{"formula": "melt-quenched amorphous Ge30Si14S56 (at.%)", "xc": "ML-r2SCAN+D3", "remark": "a learned potential made the glass", "predicted gap without tail states [eV]": 2.09}
{"formula": "amorphous silicon lanthanum oxide (La/(Si+La) = 0.02)", "xc": "ML-r2SCAN meta-GGA", "remark": "a learned potential made the glass", "predicted Eg (with band tails) [eV]": 5.17}
{"formula": "amorphous As60Te31Se9", "xc": "ML-HSE06 hybrid DFT", "remark": "a learned potential made the glass", "predicted gap without tail states [eV]": 1.49}
{"formula": "melt-quenched amorphous Ge0.69Al0.31O1.532N0.209", "xc": "ML-r2SCAN meta-GGA", "remark": "a learned potential made the glass", "predicted Eg (with band tails) [eV]": 3.08}
{"formula": "melt-quenched amorphous Te0.66Y0.25Sc0.09O1.264N0.377", "xc": "ML-HSE06 hybrid DFT", "remark": "a learned potential made the glass", "predicted Eg (with band tails) [eV]": 3.08}
{"formula": "melt-quenched amorphous Ga6Si9As21Se64 (at.%)", "xc": "ML-HSE06 hybrid DFT", "remark": "a learned potential made the glass", "predicted gap without tail states [eV]": 2.25}
{"formula": "melt-quenched amorphous (Ta2O5)0.434(La2O3)0.205(SiO2)0.361", "xc": "ML-HSE06 hybrid DFT", "remark": "a learned potential made the glass", "predicted Eg (with band tails) [eV]": 5.01}
{"formula": "amorphous Si15As15Te70", "xc": "ML-r2SCAN+D3", "remark": "a learned potential made the glass", "predicted gap without tail states [eV]": 1.09}
{"formula": "amorphous Mg52Si40Sr5Ti3 oxide", "xc": "ML-HSE06 hybrid DFT", "remark": "a learned potential made the glass", "predicted Eg (with band tails) [eV]": 5.05}
{"formula": "amorphous Ga85Al8Y7 oxide", "xc": "ML-HSE06 hybrid DFT", "remark": "a learned potential made the glass", "predicted Eg (with band tails) [eV]": 4.25}
{"formula": "amorphous Si13Ge18Se69", "xc": "ML-r2SCAN+D3", "remark": "a learned potential made the glass", "predicted gap without tail states [eV]": 1.87}
{"formula": "melt-quenched amorphous Ge41Si39S20 (at.%)", "xc": "ML-r2SCAN+D3", "remark": "a learned potential made the glass", "predicted gap without tail states [eV]": 1.49}